Estimates, from a fitted model

Columns: ML-estimated fundamental band gap [electronvolts]; ML-estimated volume modulus [GPa]
Co0.1Fe0.9H2O2, 2.84, 53
BBaLaTe4, 1.51, 27.4
Ba0.8Sr0.2La2ZnO5, 4.73, 114
RbGa3O5, 4.56, 80
S0.06N0.94O2 (Im-3), 3.66, 10.6
KGdSnSe4 (P2_1), 1.97, 22.5
P0.34Pb0.66Te, 0.53, 32.4
LiCd3AsSe6, 1.73, 33.4